{"formula": "Ge₆H₈O₅", "sg": "Pc", "xc": "ML-r2SCAN+SOC", "SOC-induced spin-splitting parameter α (conduction band) [eV Å]": 0.124}
{"formula": "LaSeF", "sg": "P6₃/mmc", "xc": "ML-r2SCAN+SOC", "SOC-induced spin-splitting parameter α (conduction band) [eV Å]": 0.000}
{"formula": "Si2BiTe6P", "sg": "R3", "xc": "ML-r2SCAN+SOC", "SOC-induced spin-splitting parameter α (conduction band) [eV Å]": 0.917}
{"formula": "titanite (CaTiSiO₅)", "sg": "C2/c", "xc": "ML-r2SCAN+SOC", "SOC-induced spin-splitting parameter α (conduction band) [eV Å]": 0.000}
{"formula": "Rb₂MnS₃", "sg": "Cmce", "xc": "ML-r2SCAN+SOC", "SOC-induced spin-splitting parameter α (conduction band) [eV Å]": 0.000}
{"formula": "C₁₂H₁₀ClInLi₂", "sg": "P1̄", "xc": "ML-r2SCAN+SOC", "SOC-induced spin-splitting parameter α (conduction band) [eV Å]": 0.000}
{"formula": "OGa₂As₂", "sg": "R3̄m", "xc": "ML-r2SCAN+SOC", "SOC-induced spin-splitting parameter α (conduction band) [eV Å]": 0.000}
{"formula": "CsAl₃(SO₄)₂(OH)₆", "sg": "R3̄m", "xc": "ML-r2SCAN+SOC", "SOC-induced spin-splitting parameter α (conduction band) [eV Å]": 0.000}
{"formula": "Na₃Zn₂PaSe₆", "sg": "C2/m", "xc": "ML-r2SCAN+SOC", "SOC-induced spin-splitting parameter α (conduction band) [eV Å]": 0.000}
{"formula": "CsTaBr₆", "sg": "R3̄", "xc": "ML-r2SCAN+SOC", "SOC-induced spin-splitting parameter α (conduction band) [eV Å]": 0.000}
{"formula": "LiHgPuO₅", "sg": "C2/m", "xc": "ML-r2SCAN+SOC", "SOC-induced spin-splitting parameter α (conduction band) [eV Å]": 0.000}
{"formula": "Fr₃SrTl₃Zn₃Sn₃Br₂₀", "sg": "Cm", "xc": "ML-r2SCAN+SOC", "SOC-induced spin-splitting parameter α (conduction band) [eV Å]": 0.355}
{"formula": "RbNa₃V₄Se₆", "sg": "C2/m", "xc": "ML-r2SCAN+SOC", "SOC-induced spin-splitting parameter α (conduction band) [eV Å]": 0.000}
{"formula": "Ba₂MgTe₃", "sg": "Pnma", "xc": "ML-r2SCAN+SOC", "SOC-induced spin-splitting parameter α (conduction band) [eV Å]": 0.000}
{"formula": "AlC5NH5Br3", "sg": "P-1", "xc": "ML-r2SCAN+SOC", "SOC-induced spin-splitting parameter α (conduction band) [eV Å]": 0.000}
{"formula": "Mg2Al2In2SeS7", "sg": "Pnma", "xc": "ML-r2SCAN+SOC", "SOC-induced spin-splitting parameter α (conduction band) [eV Å]": 0.000}
{"formula": "MgSiF₆", "sg": "R3̄", "xc": "ML-r2SCAN+SOC", "SOC-induced spin-splitting parameter α (conduction band) [eV Å]": 0.000}
{"formula": "WSe3O9", "sg": "Cc", "xc": "ML-r2SCAN+SOC", "SOC-induced spin-splitting parameter α (conduction band) [eV Å]": 0.156}
{"formula": "BaCdP₂O₇", "sg": "P2₁/c", "xc": "ML-r2SCAN+SOC", "SOC-induced spin-splitting parameter α (conduction band) [eV Å]": 0.000}
{"formula": "FrAsH₂", "sg": "P4₂/m", "xc": "ML-r2SCAN+SOC", "SOC-induced spin-splitting parameter α (conduction band) [eV Å]": 0.000}
{"formula": "C₆H₆Au₂P₄Sn", "sg": "P1", "xc": "ML-r2SCAN+SOC", "SOC-induced spin-splitting parameter α (conduction band) [eV Å]": 0.281}
{"formula": "RbLi₆(InO₃)₂F", "sg": "Pnma", "xc": "ML-r2SCAN+SOC", "SOC-induced spin-splitting parameter α (conduction band) [eV Å]": 0.000}
{"formula": "CaSrS₂", "sg": "P4/nmm", "xc": "ML-r2SCAN+SOC", "SOC-induced spin-splitting parameter α (conduction band) [eV Å]": 0.000}
{"formula": "CsTl2AlCl6", "sg": "P2/c", "xc": "ML-r2SCAN+SOC", "SOC-induced spin-splitting parameter α (conduction band) [eV Å]": 0.000}
{"formula": "Rb₄Ag₂SbP", "sg": "Amm2", "xc": "ML-r2SCAN+SOC", "SOC-induced spin-splitting parameter α (conduction band) [eV Å]": 0.131}
{"formula": "Hf7SnO16", "sg": "I-4m2", "xc": "ML-r2SCAN+SOC", "SOC-induced spin-splitting parameter α (conduction band) [eV Å]": 0.073}
{"formula": "C₇H₁₀FO₇AsS", "sg": "P1̄", "xc": "ML-r2SCAN+SOC", "SOC-induced spin-splitting parameter α (conduction band) [eV Å]": 0.000}
{"formula": "CrInBr4", "sg": "C2/m", "xc": "ML-r2SCAN+SOC", "SOC-induced spin-splitting parameter α (conduction band) [eV Å]": 0.000}
{"formula": "Cs6Y2TeO12", "sg": "Cmmm", "xc": "ML-r2SCAN+SOC", "SOC-induced spin-splitting parameter α (conduction band) [eV Å]": 0.000}
{"formula": "KRhO₂", "sg": "R3̄m", "xc": "ML-r2SCAN+SOC", "SOC-induced spin-splitting parameter α (conduction band) [eV Å]": 0.000}
{"formula": "Rb7Na7Ag7SnBr23", "sg": "R3c", "xc": "ML-r2SCAN+SOC", "SOC-induced spin-splitting parameter α (conduction band) [eV Å]": 0.071}
{"formula": "BaZnF₄", "sg": "C2/c", "xc": "ML-r2SCAN+SOC", "SOC-induced spin-splitting parameter α (conduction band) [eV Å]": 0.000}